* amorphous Te81La19 oxynitride with 35% N: ML-HSE06 (remark: a learned potential made the glass) predicted gap with tail states 2.8 eV